Properties predicted by machine learning for known or invented materials (not calculations):

With an ML model of the study of adsorption in HSE06 (starting from r2SCAN's structures), we obtain for the (110) surface of Mg2ZrSnHgO7 [P1] a HSE06 adsorption energy of Cl of 0.3 eV.

With ML-r2SCAN, we obtain for a (11-2)-oriented surface of As2 O9 Zr2 [C2/m] a ΔE_H2O* (r2SCAN) of -1.1 eV.

With ML-RPBE, we obtain for the (100) surface of CuGaSe2 [I-42d] an E_ads of OH (RPBE) of 0.3 eV.

Calculations on a (010)-oriented surface of titanium hafnium nitride Ti4HfN2 [Cmcm] with ML-r2SCAN yield an E_ads(O) from r2SCAN of -3.5 eV.

With ML-RPBE, we obtain for a (010)-oriented surface of Ge1 O4 Zr1 [P2/c] an E_ads(H) from RPBE of 0.6 eV.

Calculations on a (110)-oriented surface of Cr3 Fe2 Ga2 La3 Si10 [I4/mmm] with ML-RPBE yield an E_ads(H) from RPBE of -0.4 eV.

Calculations on a (101)-oriented surface of zirconium tungstate (ZrW2O8) [C2/m] with ML-r2SCAN yield a ΔE_N2* (r2SCAN) of 2.3 eV.

With an ML model of the study of adsorption in HSE06+D4 (starting from r2SCAN+rVV10's structures), we obtain for a (01-111)-oriented surface of Se9 Te13 [R-3m] an energy of adsorption of CO from the D4-corrected HSE06 hybrid functional of -0.2 eV.

Calculations on a (20-1)-oriented surface of barium iron antimonide BaFe3Sb2 [C2/m] with ML-RPBE yield an E_ads(C) from RPBE of 3.1 eV.

With ML-RPBE, we obtain for a (110)-oriented surface of rhodium aluminide (RhAl) [Pm-3m] an E_ads(O) from RPBE of -0.1 eV.

With an ML model of the study of adsorption in HSE06 (starting from r2SCAN's structures), we obtain for a (110)-oriented surface of molybdenum palladium carbide Mo3Pd2C [P4_132] a HSE06 adsorption energy of H of -0.9 eV.

Calculations on a (0001)-oriented surface of Al-Ta-Pd compound AlTa4Pd8 [P6_3/mmc] with ML-RPBE yield an E_ads of CO (RPBE) of -1.1 eV.

With an ML model of the study of adsorption in HSE06 (starting from r2SCAN's structures), we obtain for the (0001) surface of RuIn [P6/mmm] a HSE06 adsorption energy of H of -0.9 eV.

Calculations on the (100) surface of Sr2Pd3O8 [P213] with an ML model of the study of adsorption in HSE06 (starting from r2SCAN's structures) yield a HSE06 adsorption energy of H of -2.1 eV.

Calculations on the (111) surface of CoPt3 [Pm-3m] with ML-RPBE yield an E_ads(H) from RPBE of -0.3 eV.

Calculations on the (001) surface of TbGa6 [P4/nbm] with ML-RPBE yield an E_ads(H) from RPBE of -0.1 eV.

With an ML model of the study of adsorption in HSE06 (starting from r2SCAN+rVV10's structures), we obtain for the (010) surface of Ba5Sr3 [Pmm2] a HSE06 adsorption energy of H of -0.7 eV.

Calculations on a (10-10)-oriented surface of Ca12 N1 P6 [R-3] with ML-RPBE yield an E_ads(H) from RPBE of -0.9 eV.

Calculations on a (0001)-oriented surface of Co1 O6 Te1 Zn2 [P6_322] with an ML model of the study of adsorption in HSE06 (starting from r2SCAN+rVV10's structures) yield an adsorption energy E_ads of CO calculated with the HSE06 hybrid functional of -0.4 eV.

With an ML model of the study of adsorption in HSE06+D4 (starting from r2SCAN+rVV10's structures), we obtain for a (331)-oriented surface of Hf-Ir-Pd-Ga compound HfIrPdGa [F-43m] a ΔE_S* (HSE06+D4) of -2.4 eV.

Calculations on a (0001)-oriented surface of H1 In2 Nb3 S6 [P-3c1] with ML-r2SCAN yield a ΔE_OH* (r2SCAN) of 0.7 eV.

With an ML model of the study of adsorption in HSE06 (starting from r2SCAN's structures), we obtain for a (10-3)-oriented surface of Al1 Mg1 S5 Sc1 Zn1 [P2_1/m] an adsorption energy E_ads of CO calculated with the HSE06 hybrid functional of -0.6 eV.

Calculations on a (102)-oriented surface of As1 Cd1 P1 Si1 [I2_12_12_1] with ML-RPBE yield an E_ads of CO (RPBE) of -0.3 eV.

With an ML model of the study of adsorption in HSE06+D4 (starting from r2SCAN's structures), we obtain for a (101)-oriented surface of lanthanum zirconium oxide La2ZrO5 [Pnma] an energy of adsorption of NH3 from the D4-corrected HSE06 hybrid functional of -0.9 eV.